# Properties predicted by machine learning

ML-r²SCAN run on hexagonal Ce-Cd-In compound CeCdIn [P-62m], (11-21) slab finished: *NH3 adsorption energy ΔE from r2SCAN = -1.06 eV
ML-BEEF-vdW, on RPBE's structures run on orthorhombic Sr-Ca-Zn compound SrCa5Zn6 [Cmmm], (151) slab finished: BEEF-vdW sulfur adsorption energy E_ads = -2.62 eV
ML-RPBE run on hexagonal erbium gold germanide (ErAuGe) [P6_3mc], (10-12) slab finished: RPBE adsorption energy of S = -2.17 eV
ML-RPBE run on orthorhombic Fe-Ir compound FeIr2 [Cmcm], (011) slab finished: RPBE adsorption energy of H = -0.44 eV